Surrogate-model predictions for real and hypothetical materials

formula; space group; case; method; remark; result
HfMn₁₂Pd₄Ru₂; #6; -; ML-r2SCAN; -; bare plasma frequency ωpl 1.84 eV
InP–In₀.₇₅Ga₀.₂₅As₀.₈₇₅P₀.₁₂₅ heterointerface, coherently strained to (001)-oriented InAs; -; -; ML-HSE06 + SOC; this method failed a lab check; VBM of InP relative to In₀.₇₅Ga₀.₂₅As₀.₈₇₅P₀.₁₂₅ -0.30 eV
Zr₂Ti₁₅Co₁₁Rh₂₂; #1; -; ML-r2SCAN; -; ΔEf -0.64 eV/atom
PbTiO₃–KTa₀.₇₅Nb₀.₂₅O₃ heterointerface, coherently strained to (001)-oriented BaTiO₃; -; -; an ML model of a dielectric-dependent hybrid + SOC; this method failed a lab check; VBM of PbTiO₃ relative to KTa₀.₇₅Nb₀.₂₅O₃ 1.14 eV
PbF₂ (110) [Fm3̄m]/LaSeF (0001) [P6₃/mmc] interface; -; -; ML-r²SCAN+rVV10 with HSE06 band edges; -; VBM of PbF₂ relative to LaSeF -2.38 eV
TiMnIn₂FeRh₅; #150; -; ML-r2SCAN; -; bare plasma frequency ωpl 3.06 eV
C₂₁H₂₁NO; #1; -; ML-r²SCAN+rVV10; -; compression modulus 11.4 GPa
TbScAlCoPd; #15; -; ML-revTPSS; -; ΔEf -0.60 eV/atom
SrRa₂CoSi₂O₈; #147; V_O defect, under the most favorable growth conditions for the defect; ML-r²SCAN with HSE06 band edges; further charges may be stable; formation energy (EF = Eg/2) 1.71 eV
monolayer ZrSe3 on Cu(100); -; -; ML-r²SCAN+rVV10; -; work of separation without relaxation 1.57 J/m²
silicon germanium oxide glass (Si₀.₆Ge₀.₄O₂); -; -; ML-r²SCAN+rVV10; a learned potential made the glass; elastic modulus 58 GPa
NaBe₂BO₄; #121; -; ML-r2SCAN; without LO-TO splitting; highest Γ-point phonon frequency 1010 cm⁻¹
Rb₄PtO₄; #12; (201̄) face; an ML model of the study of adsorption in HSE06+D4 (starting from r²SCAN's structures); -; ΔE_ads(CH₃) at the HSE06-D4 level 0.31 eV
Ti₂Hf₂N₃; #65; (201) face; ML-RPBE; -; E_ads(N) from RPBE -2.53 eV
Er2WIr; P4/mmm; (113) surface; ML-r2SCAN; -; vacuum work function 3.24 eV
Ru (0001) [P6₃/mmc]/Cu₂CdSnS₄ (001) [I4̄2m]; -; -; ML-r²SCAN+rVV10 with HSE06 band edges; this method failed a lab check; Ec − EF at the interface 0.29 eV
PtBi/3C-SiC (001) interface; -; -; ML-r²SCAN with HSE06 band edges; this method failed a lab check; Ec − EF at the interface 0.78 eV
Fe₃Si/Si (001) interface, with Bi segregation; -; -; ML-r²SCAN with HSE06 band edges; this method failed a lab check; Ec − EF at the interface 0.42 eV
Ti4CoPd11; Amm2; (001) surface; ML-r2SCAN; -; Ead of H using r²SCAN -0.59 eV
1T-TaS₂ contact to monolayer h-BN; -; -; ML-r²SCAN+rVV10; -; work of separation without relaxation 0.28 J/m²
In₀.₅₆₂₅Al₀.₁₈₇₅Ga₀.₂₅As–InAlP (In fraction 0.5) heterointerface, coherently strained to (110)-oriented InP; -; -; ML-HSE06 + SOC; this method failed a lab check; CBM of In₀.₅Al₀.₅P relative to In₀.₅₆₂₅Al₀.₁₈₇₅Ga₀.₂₅As 0.43 eV
stack with a mixed oxide of aluminum (75%) and titanium (25%) between amorphous SiO₂ and amorphous HfO₂; -; -; ML-r2SCAN; "a learned potential made the glass; this method failed a lab check; the HfO2 is largely crystalline"; Vth shift 0.170 V
Mg₂BeS₃; #43; (010) face; ML-r2SCAN; -; ionization energy 6.59 eV
HfGe₂/6H-SiC (0001̄) interface; -; -; ML-r²SCAN with HSE06 band edges; this method failed a lab check; Ec − EF at the interface 1.31 eV
Mg₅Bi₂I₂O₁₅; #161; -; ML-r²SCANh; -; predicted bandgap 3.73 eV
zinc rhodium oxide; #227; Cl_O defect; ML-HSE06; further charges may be stable; (−/0) charge transition level above the VBM 2.75 eV
CuZn₂GaSe₄; #121; Zn_Cu defect; ML-HSE06; further charges may be stable; (0/+) charge transition level above the VBM 1.80 eV
NiAl(110) on LaScO3(010) (orthorhombic perovskite structure); -; -; ML-r²SCAN+rVV10; this method failed a lab check; work of separation W_sep 1.48 J/m²
gold in iridium at 500 K; -; -; ML-r2SCAN; -; ΔG_seg at grain boundaries -0.72 eV
RhTe₂ contact to monolayer Bi₂Se₃; -; -; ML-r²SCAN+rVV10 with HSE06 band edges; this method failed a lab check; Ec − EF at the interface -0.38 eV
Zn₃TeS₂; #9; (221̄) face; ML-r2SCAN; -; surface formation energy 0.44 J/m²
Zr3AgO; Cmcm; O migration by the vacancy mechanism, path: the easiest; ML-r²SCAN on a learned potential's paths; -; Em 2.12 eV